| Compound | Symmetry | Method | Absorption of a small sphere in water (700 to 1350 nm) [μm²/μm³] |
|---|---|---|---|
| AcCo2Si2 | P21/c | ML-r²SCAN | 5.54 |
| SiNiGeIr | No. 11 | ML-r²SCAN | 4.61 |
| Ce4AsP2S | Imma | ML-r²SCAN+rVV10 | 5.67 |
| V2CoMn9 | P4/mmm | ML-r²SCAN | 5.49 |
| BiSnLi5 | No. 123 | ML-r²SCAN | 8.9 |
| Cu2YSrCN | No. 1 | ML-r²SCAN | 8.08 |
| Fe9PdTi2 | No. 123 | ML-r²SCAN | 4.03 |
| Au3RhAl24Y7 | No. 25 | ML-r²SCAN | 3.89 |
| Pt7SnSb2 | I4/mmm | ML-r²SCAN | 3.70 |
| MgBi3 | No. 74 | ML-r²SCAN | 3.20 |
| Sr2Ca14LaPd2 | P-6m2 | ML-r²SCAN | 6.36 |
| Sr2AuAg3Al4 | P-4m2 | ML-r²SCAN | 4.19 |
| CuCo4Ho | No. 216 | ML-r²SCAN | 3.98 |
| Pd2Rh2Nb | No. 63 | ML-r²SCAN | 3.09 |
| Sc3Al3Si5Au2 | No. 160 | ML-r²SCAN | 4.50 |
| PdRh2Sb | No. 139 | ML-r²SCAN | 4.47 |